# Surrogate-model predictions for materials that may not exist

ML-r²SCAN+rVV10 run on amorphous Hf-Y-Al-La-O (cation ratio Hf:Y:Al:La = 54:26:10:10) (remark: a learned potential made the glass) finished: per-atom formation energy = -3.75 eV atom⁻¹
ML-r²SCAN+rVV10 run on amorphous Si70P16Ti8Zr6 oxide (remark: a learned potential made the glass) finished: per-atom formation energy = -2.91 eV atom⁻¹
ML-r²SCAN+rVV10 run on amorphous Si-Ti-Ca-O (cation ratio Si:Ti:Ca = 65:21:14) (remark: a learned potential made the glass) finished: per-atom formation energy = -3.09 eV atom⁻¹
ML-r²SCAN+rVV10 run on amorphous Ge/Y-doped SiO2 (17 cation % Ge and 6 cation % Y) (remark: a learned potential made the glass) finished: per-atom formation energy = -2.79 eV atom⁻¹
ML-r²SCAN+rVV10 run on amorphous (Zr0.48Te0.28Ti0.24)O2 (remark: a learned potential made the glass) finished: per-atom formation energy = -2.85 eV atom⁻¹
ML-r²SCAN+rVV10 run on amorphous P51Y21Zn14B14 oxide (remark: a learned potential made the glass) finished: per-atom formation energy = -2.72 eV atom⁻¹
ML-r²SCAN+rVV10 run on amorphous Ge40Sb12Te36Se12 (remark: a learned potential made the glass) finished: per-atom formation energy = 0.03 eV atom⁻¹
ML-r²SCAN+rVV10 run on amorphous germanium-silicon-selenium-sulfur (27 at.% Ge, 13 at.% Si, 29 at.% Se and 31 at.% S) (remark: a learned potential made the glass) finished: per-atom formation energy = -0.31 eV atom⁻¹
ML-r²SCAN+rVV10 run on amorphous Hf61Ta35Ti4 oxide (remark: a learned potential made the glass) finished: per-atom formation energy = -3.45 eV atom⁻¹
ML-r²SCAN+rVV10 run on amorphous Zn37.8Lu12.6O35.2N14.4 (remark: a learned potential made the glass) finished: per-atom formation energy = -1.71 eV atom⁻¹
ML-r²SCAN+rVV10 run on amorphous Sr-doped HfO2 (15 cation % Sr) (remark: a learned potential made the glass) finished: per-atom formation energy = -3.70 eV atom⁻¹
ML-r²SCAN+rVV10 run on amorphous La26.1Hf16O31.3N26.6 (remark: a learned potential made the glass) finished: per-atom formation energy = -2.71 eV atom⁻¹
ML-r²SCAN+rVV10 run on amorphous In67Zn27Hf6 oxide (remark: a learned potential made the glass) finished: per-atom formation energy = -1.87 eV atom⁻¹
ML-r²SCAN+rVV10 run on amorphous Ge15Te37S48 (remark: a learned potential made the glass) finished: per-atom formation energy = -0.07 eV atom⁻¹
ML-r²SCAN+rVV10 run on amorphous tin-germanium-antimony-selenium (66 at.% Sn, 12 at.% Ge, 14 at.% Sb and 8 at.% Se) (remark: a learned potential made the glass) finished: per-atom formation energy = 0.10 eV atom⁻¹
ML-r2SCAN meta-GGA run on amorphous cobalt-tantalum-silicon (68 at.% Co, 20 at.% Ta and 12 at.% Si) (remark: a learned potential made the glass) finished: per-atom formation energy = -0.07 eV atom⁻¹
ML-r2SCAN meta-GGA run on amorphous tantalum-niobium-palladium-boron (56 at.% Ta, 31 at.% Nb, 6 at.% Pd and 7 at.% B) (remark: a learned potential made the glass) finished: per-atom formation energy = 0.06 eV atom⁻¹
ML-r2SCAN meta-GGA run on amorphous tungsten-iridium-molybdenum-boron (41 at.% W, 11 at.% Ir, 7 at.% Mo and 41 at.% B) (remark: a learned potential made the glass) finished: per-atom formation energy = -0.01 eV atom⁻¹
ML-r²SCAN+rVV10 run on amorphous niobium-carbon-nitrogen-hydrogen (29 at.% Nb, 16 at.% C, 14 at.% N and 41 at.% H, density 2.510 g/cm³) (remark: a learned potential made the glass) finished: per-atom formation energy = -0.25 eV atom⁻¹
ML-r2SCAN meta-GGA run on amorphous niobium-zirconium-molybdenum (58 at.% Nb, 26 at.% Zr and 16 at.% Mo) (remark: a learned potential made the glass) finished: per-atom formation energy = 0.17 eV atom⁻¹
ML-r²SCAN+rVV10 run on amorphous Hf21.5Al10.8Zr7.6O31.9N28.3 (remark: a learned potential made the glass) finished: per-atom formation energy = -2.61 eV atom⁻¹
ML-r²SCAN+rVV10 run on amorphous titanium-antimony-sulfur (71 at.% Ti, 5 at.% Sb and 24 at.% S) (remark: a learned potential made the glass) finished: per-atom formation energy = -0.77 eV atom⁻¹
ML-r²SCAN+rVV10 run on amorphous Si48Pb39Ta13 oxide (remark: a learned potential made the glass) finished: per-atom formation energy = -2.51 eV atom⁻¹
ML-r²SCAN+rVV10 run on amorphous Al/Ba-doped HfO2 (7 cation % Al and 4 cation % Ba) (remark: a learned potential made the glass) finished: per-atom formation energy = -3.69 eV atom⁻¹
ML-r²SCAN+rVV10 run on amorphous Ge73Nb21Ti6 oxide (remark: a learned potential made the glass) finished: per-atom formation energy = -2.06 eV atom⁻¹
ML-r²SCAN+rVV10 run on amorphous indium-titanium (52 at.% In and 48 at.% Ti, density 2.617 g/cm³) (remark: a learned potential made the glass) finished: per-atom formation energy = 0.08 eV atom⁻¹
ML-r²SCAN+rVV10 run on amorphous Si-Na-O (cation ratio Si:Na = 63:37) (remark: a learned potential made the glass) finished: per-atom formation energy = -2.78 eV atom⁻¹
ML-r2SCAN meta-GGA run on amorphous iron-cobalt-zirconium (77 at.% Fe, 12 at.% Co and 11 at.% Zr) (remark: a learned potential made the glass) finished: per-atom formation energy = 0.06 eV atom⁻¹
ML-r²SCAN+rVV10 run on amorphous silicon-antimony-tellurium-sulfur (7 at.% Si, 9 at.% Sb, 81 at.% Te and 3 at.% S) (remark: a learned potential made the glass) finished: per-atom formation energy = 0.06 eV atom⁻¹
ML-r²SCAN+rVV10 run on amorphous Si-Nb-Al-Zr-O (cation ratio Si:Nb:Al:Zr = 45:19:19:17) (remark: a learned potential made the glass) finished: per-atom formation energy = -3.07 eV atom⁻¹
ML-r²SCAN+rVV10 run on amorphous Ge-Ga-Al-O (cation ratio Ge:Ga:Al = 47:44:9) (remark: a learned potential made the glass) finished: per-atom formation energy = -1.93 eV atom⁻¹
ML-r²SCAN+rVV10 run on amorphous germanium-antimony-selenium (38 at.% Ge, 34 at.% Sb and 28 at.% Se) (remark: a learned potential made the glass) finished: per-atom formation energy = 0.00 eV atom⁻¹